Please note that all values here are machine-learned estimates of the indicated method's results, not actual calculations or measurements. Some random noise has been added.

In this work, the binding energy E_b (energy cost of separating the pair) for neutral defects for a chromium–sulfur defect pair (Cr_Hf–S_i) in m-HfO2 at the ML-estimated HSE06 level is 1.97 eV.
Checked the ML-estimated HSE06 binding energy (positive if they attract) (between neutral defects) for a defect pair of a molybdenum-for-boron substitution and a boron vacancy in cubic boron monoarsenide (F-43m, #216) and got 1.5 eV.
System: Ti on Sn's site next to interstitial Ta in rutile SnO2 (P42/mnm); functional: ML-estimated HSE06; association energy (positive means attraction) for neutral defects: 1.14 eV.
Q: What is the ML-estimated HSE06 pair dissociation energy (energy needed to split the neutral pair into isolated neutral defects) for a complex of one F atom adsorbed on the sheet and one Se atom in place of a host Mo atom at nearest-neighbour separation in MoTe₂ monolayer? A: 1.25 eV.
Estimated pairing energy (positive means attraction) for neutral defects for a Se_N-Si_N pair in AlN (ML-estimated HSE06): 4.4 eV.
Q: What is the ML-estimated HSE06 binding energy (positive if they attract) (between neutral defects) for the complex formed by a missing Si atom and an interstitial Cl atom (v_Si–Cl_i) in zircon-type O4SiZr? A: about 8.52 eV.
With ML-estimated HSE06, the complex binding energy (neutral defects, positive if bound) for a complex of a P-on-Ge substitution and interstitial Pd in α-quartz germanium dioxide (P3₁21) is about 1.3 eV.
Property: pairing energy (> 0 is attractive) for neutral pair from neutral constituents; system: B on Zn's site next to interstitial Nb in InGaZnO4 (P2/m, an ordered alloy); ML-estimated HSE06 value: about 0.83 eV.
The ML-estimated HSE06 prediction for the binding energy Eb for neutral defects (energy released on pairing) of rhenium on the tungsten site neighboring a carbon interstitial defect in 2H-tungsten diselenide is about 1.1 eV.
ML-estimated HSE06 puts the association energy (neutral defects, > 0 is attractive) for the Au–B complex (Au_In–B_i) in CuAu-I ordered In0.5Ga0.5As (atomically ordered alloy) at 2.08 eV.
For Ga on Sn's site next to interstitial Cu in rutile SnO2 (P42/mnm), the complex binding energy (isolated defects minus complex) for neutral defects at the ML-estimated HSE06 level of theory is 2.9 eV.
The ML-estimated HSE06 prediction for the binding energy (neutral pair from neutral constituents, energy cost of separating the pair) of the Sn-S pair (Sn_Ti–S_O) in anatase TiO₂ (I4₁/amd) is 0.4 eV.
In the case of a vacancy of Sb next to interstitial N in zinc-blende GaSb (F-43m), the binding energy (positive if they attract) (between neutral defects) from ML-estimated HSE06 is 2.9 eV.
Note that the ML-estimated HSE06 binding energy (positive if they attract) (between neutral defects) for a complex of yttrium replacing gallium and the manganese interstitial in IGZO (P2/m, modeled as an ordered alloy) is about 0.5 eV.
